According to ML-r²SCAN+rVV10, RbScTlCl5 (space group No. 4) has a vibrational Helmholtz free energy at 100 K of 16.0 meV atom⁻¹.